crystal, method, remark, ΦBn [eV]
Fm-3m Rh(110) on I222 Ag2BaSnSe4(010), ML-r2SCAN+rVV10 with HSE06 band edges, this method failed a lab check, 0.94
Fm-3m Pd(111) on Fd-3m CoCr2O4(100), ML-r2SCAN+rVV10 with HSE06 band edges, this method failed a lab check, 1.99
film of body-centered tetragonal In(101) on tetragonal BaHI(001), ML-r2SCAN+rVV10 with HSE06 band edges, this method failed a lab check, 1.32
film of hexagonal TaS₂(0001) on monoclinic AlGa₃N₄(010) [wurtzite (11-20)], ML-r2SCAN+rVV10 with HSE06 band edges, this method failed a lab check, 2.82
Pm-3n V3Sn(100) on Pm-3m Ca3PN(100), ML-r2SCAN+rVV10 with HSE06 band edges, this method failed a lab check, 0.83
P42/nmc Nb4O5(101) on P63/m Ba4Ta2O9(0001), ML-r2SCAN+rVV10 with HSE06 band edges, this method failed a lab check, 1.95
film of tetragonal NbPd₃(001) on tetragonal InGaAs₂(112) [zincblende (110)], ML-r2SCAN+rVV10 with HSE06 band edges, this method failed a lab check, 0.00
film of cubic Co₂MnSi(211) on rhombohedral Ba₂BiSbO₆(101̄1), ML-r2SCAN+rVV10 with HSE06 band edges, this method failed a lab check, 0.84
film of trigonal Ta₂C(011̄1) on orthorhombic TiP₂S₆(100), ML-r2SCAN+rVV10 with HSE06 band edges, this method failed a lab check, 0.73
film of fcc Pt(111) on sillenite Bi₁₂SiO₂₀(100), ML-r2SCAN+rVV10 with HSE06 band edges, this method failed a lab check, 1.51
film of cubic AuZn(100) on orthorhombic CaZrO₃(100), ML-r2SCAN+rVV10 with HSE06 band edges, this method failed a lab check, 1.42
film of face-centered cubic Ag(110) on cubic ScAuSn(110), ML-r2SCAN+rVV10 with HSE06 band edges, this method failed a lab check, 0.29